These calculated values have been blurred a little, so none is exact

approximate HSE06 run on 4H-SiC, boron-on-silicon substitution complexed with a beryllium-on-silicon substitution finished: Eb ((B_Si-Be_Si) (q = -3) from B_Si (q = -1) + Be_Si (q = -2), positive = bound) = -0.94 eV
approximate HSE06 run on bixbyite In₂O₃, tin-on-indium substitution complexed with a tin-on-indium substitution finished: Eb (neutral defects, positive = bound) = -0.45 eV
approximate HSE06 run on zinc-blende SiGe (space group F-43m), vacancy of Si next to interstitial H, an ordered alloy finished: Eb ((V_Si-Hᵢ) (q = -3) from V_Si (q = -2) + Hᵢ (q = -1), positive = bound) = 1.11 eV
approximate HSE06 run on Ge-I, substitutional bismuth complexed with substitutional carbon finished: Eb ((Bi_Ge-C_Ge) (q = +1) from Bi_Ge (q = +1) + C_Ge (q = 0), positive = bound) = -0.01 eV